Estimates, from a fitted model

# ML-estimated band gap E_g [eV]
H9C3Se0.5Te0.5N4O3: 3.1
barium tantalum niobium selenide Ba3Ta1.8Nb0.2Se9: 1.5
CeSi0.9Hf0.1O4: 3.1
AlKBr4: 5.7
lead tin selenide PbSnSe2: 0.23
Cs7AgW4O16: 3.6
lanthanum erbium gallium sulfide LaEr6Ga5S18: 2.5
cesium yttrium beryllium selenide CsYBeSe3: 2.7
potassium indium bismuth selenide KIn0.1Bi2.9Se5: 0.60
potassium praseodymium samarium sulfide KPr0.06Sm0.94S2: 3.6
niobium ruthenium silicide NbRu2Si: 0.31
TlTb0.4Tm0.6S2: 2.0
aluminum gallium nitride Al0.05Ga0.95N: 3.4
KEuSe2: 1.5
TeS: 1.4
Sc6SeO12: 4.4
RbIn(IO3)4: 4.1
silver aluminum gallium telluride AgAl0.3Ga0.7Te2: 1.5
rubidium scandium silver sulfide Rb0.1ScAg0.9S2: 2.0
VSb(SO4)2: 2.5
Ca3Sm2P4S16: 2.9
Pt2SnTlLiSe8: 1.0
niobium thallium silver selenide Nb2Tl3AgSe12: 1.0
YSO4Cl: 6.6
Ba0.9Sr2.1F3BiO3: 3.6
Rb3VMo12O40 (Pn-3m): 2.2
sodium yttrium zinc selenide NaYZnSe3: 2.5
bismuth scandium sulfide Bi0.94Sc1.06S3: 1.2
barium gallium silver sulfide Ba2GaAgS4: 2.7
Na3P0.5Sb0.5 (P6_3/mmc, #194): 1.2
Zr(SnO2)2: 2.3
PbSe0.7S0.3: 0.25